Properties predicted by machine learning (not simulated directly):

Task: estimate the ML-DFT-r2SCAN result for Ag₂HfSi₂O₇ [P1̄].
Answer: effective mass of electrons 0.5 m_e

Task: estimate the ML-DFT-HSE06 result for Ni₁₅CuGe₄ [P4/mmm].
Answer: predicted band gap 0.0 eV

Q: What does ML-DFT-HSE06 give for Li₃Fe₂Sb₂ [Pmma]?
A: The predicted band gap is 0.0 eV.

Q: What does ML-DFT-r2SCAN give for amorphous Lu53Mo31N11B5 (remark: a learned potential made the glass)?
A: The formation energy is -0.2 eV/atom.

Q: What does an ML model of the study of a defect (r2SCAN, against HSE06's band edges, with one trapped carrier's self-interaction removed) give for an Al atom occupying a Zn lattice site (Al_Zn) in cubic Zn₂Ti₃O₈ (remark: further charges may be stable)?
A: The E_f(defect) at E_F = (E_V + E_C)/2 for the most favorable chemical potentials is -1.1 eV.

Task: estimate the ML-DFT-r2SCAN result for TaIrSn [P4₂/mmc] (remark: without LO-TO splitting).
Answer: highest phonon wavenumber at q = 0 (without LO–TO splitting) 214 cm⁻¹

Q: What does ML-DFT-r2SCAN give for the (001) facet of Pt₂Zn₁₃ [P1̄]?
A: The vacuum work function is 4.4 eV.

Q: What does ML-RPBE give for the (110) facet of BaMgAu₅ [I4̄m2]?
A: The E_ads(H) from RPBE is 0.0 eV.

Task: estimate the ML-DFT-r2SCAN result for Ge in dilute solid solution in Hf (hafnium) [P6₃/mmc].
Answer: ΔH_sol (elemental solute reference) -0.6 eV

Task: estimate the ML-r2SCAN+rVV10 with HSE06 band edges result for P21/c Pb2O3(100) on Pnma LaYO3(100).
Answer: E_v(Pb₂O₃) - E_v(LaYO₃) 0.7 eV

Task: estimate the ML-r2SCAN+rVV10 result for melt-quenched amorphous GeTeSe (atomic ratio Ge:Te:Se = 23:53:24) (remark: a learned potential made the glass).
Answer: Young's modulus E 18 GPa

Task: estimate the ML-DFT-r2SCAN result for YNi₅Au₇ [Imm2].
Answer: bulk modulus B_0 153 GPa

Task: estimate the ML-DFT-r2SCAN result for Rb₂AuPO₄ [P2₁/m] (300 K).
Answer: isotopically pure κ_ph 0.9 W/(m K)

Task: estimate the ML-DFT-r2SCAN result for NaGaTe₂ [C2/c].
Answer: optical dielectric constant calculated with r2SCAN 6.9

Task: estimate the ML-r2SCAN with HSE06 band edges result for the CuGa₂–ZnS(110) interface (remark: this method failed a lab check).
Answer: Schottky barrier Φ_n 1.4 eV

Q: What does ML-r2SCAN+rVV10 give for Ca₇YLa₆O₁₂Br₄ [Amm2]?
A: The bulk modulus B_0 is 76 GPa.

Task: estimate the ML-DFT-HSE06 result for ordered Ta₀.₇₅Nb₀.₂₅CrN₂O [P1].
Answer: predicted band gap 1.2 eV

Task: estimate the ML-r2SCAN+rVV10 result for Co2P4Se13 [C2/m].
Answer: G 11 GPa

Q: What does ML-DFT-HSE06 give for N vacancy in CrN [Fm-3m] (remark: further charges may be stable)?
A: The ε(0/1−) − E_v is 1.4 eV.

Q: What does ML-DFT-r2SCAN give for TlMg₄In₇S₁₆ [P2/m]?
A: The predicted band gap is 1.2 eV.

Task: estimate the ML-DFT-r2SCAN result for ordered Sc₀.₁₂₅Al₀.₈₇₅N [F4̄3m].
Answer: G 110 GPa

Task: estimate the ML-DFT-HSE06 result for a Se atom occupying an As lattice site (Se_As) in Sr₃AlAs₃ [Cmce] (remark: further charges may be stable).
Answer: ε(1+/0) − E_v 1.6 eV

Q: What does ML-DFT-r2SCAN give for melt-quenched amorphous Si₁₇P₁₀.₆K₇.₈O₆₄.₅ (remark: a learned potential made the glass)?
A: The ε(0) is 5.0.

Q: What does ML-r2SCAN+rVV10 give for Ba₂Sc₃Nb₂Sn₃Bi₇ [I4/mmm]?
A: The predicted band gap is 0.0 eV.